Estimates, from a fitted model

For each compound: ML-estimated forbidden gap [electronvolts]; ML-estimated Debye characteristic temperature [K]; ML-estimated atomic volume Ω [Å³ per atom]; ML-estimated static dielectric constant; ML-estimated fusion temperature [K]
La3AsCl2S5 | 2.99, 257, 25.0, 13.8, 1340
ErNd2ClO4 | 4.59, 325, 17.01, 14.7, 2160
CsPbBr2.11Cl0.89 | 2.45, 127, 37.8, 25.4, 786
Cu0.95Ag0.05Br2 | 1.44, 142, 25.9, 8.4, 577
N2Ce | 1.36, 445, 12.97, 27.3, 2171
Sb0.34Bi0.66SeI | 1.36, 131, 31.9, 44.3, 784
YZn3Si0.45P2.55 | 0.96, 373, 19.01, 19.3, 1409
Al1.29Ga0.71O3 | 6.95, 796, 9.14, 10.8, 2013
Na2MgGeTe4 | 1.26, 165, 29.7, 15.2, 974
CaO2Zn | 4.38, 488, 12.37, 13.7, 1925
RbFeI3 | 2.38, 116, 37.1, 7.5, 769
KBr0.97Cl0.03 | 7.20, 171, 35.9, 4.80, 981
Sc(InO2)3 | 3.51, 462, 12.59, 12.1, 2295
Mg(ScO2)2 [Fd-3m] | 5.88, 677, 11.74, 12.7, 2612
Cu2CdSn0.13Ge0.87S4 | 1.90, 295, 20.1, 10.0, 1225
LiCu4Sc3O9 | 2.04, 492, 10.96, 17.0, 1751
BaLa4Se7 | 1.88, 233, 27.7, 20.7, 1906
SnBiAsO5 | 3.03, 299, 14.69, 23.9, 1174
Zn0.96Mn0.04S | 3.59, 336, 19.87, 8.7, 1800
K3SbO4 | 3.66, 298, 18.04, 7.6, 1358
La2Cd0.4Zn0.6S4 | 2.73, 271, 23.4, 18.2, 1602
Cr2SnSe4 | 0.66, 226, 21.8, 23.6, 1261
BaMgGeSe4 | 2.48, 204, 28.8, 10.3, 1279
Zn0.8P0.2 [P63/mmc] | 1.23, 267, 18.32, 21.5, 687
CsPdBr3 | 1.85, 120, 33.0, 6.8, 772
LiFe0.4S2.6 [P-3c1] | 1.50, 351, 18.27, 10.7, 855
CdLi2GeSe4 | 2.20, 227, 24.3, 8.8, 1047
AuS | 1.10, 143, 21.0, 13.1, 858
Gd2S3O12 | 6.69, 364, 13.70, 7.6, 1110
PrNdSe3 | 1.58, 234, 26.5, 20.9, 1824
CsMg0.3Zn0.7As | 1.07, 196, 30.1, 12.7, 1172
SrTeMo2O9 | 3.14, 305, 14.00, 17.6, 1091